# Learned estimates of DFT results

With ML-HSE06 with spin-orbit coupling, we obtain for rhombohedral BiKS in R-3m, No. 166 an estimated band gap of 0.23 eV.